# Machine-learning estimates for materials that may not exist (not first-principles results)

We ran ML-r²SCAN on the Ba2PdRh3 (11-20) surface in P-3m1 and found that its work function Φ is 2.66 eV.
When the interface between Pt(001) and Sc-terminated ScB2(11−21) (aluminium diboride type) is calculated with ML-r2SCAN+rVV10 (remark: this method failed a lab check), the work of separation is 4.29 J/m2.
We ran ML-r²SCAN on CN3ScZn in R3m and found that its static εr is 15.2.
We ran ML-r²SCAN on C15Hf4Zr12 in Im-3m and found that its predicted band gap Eg is 0.00 eV.
We ran ML-r²SCAN on B15K7O30SrY2 in R32 and found that its conduction-band effective mass is 0.64 m0.
When AlH2I3S in P21 is calculated with ML-HSE, the predicted band gap Eg is 4.46 eV.
When a Zr-for-La substitution (Zr_La) in BiCu2LaO2Se2 in P4mm (under the most favorable growth conditions for the defect) is calculated with ML-r2SCAN with HSE06 band edges (remark: further charges may be stable), the E_form (EF at midgap) is 1.74 eV.
We ran ML-r2SCAN+rVV10 on tetragonal MgF2(110) on top of half-Heusler ThNiSn(100) (remark: this method failed a lab check) and found that its work of separation is 0.67 J/m2.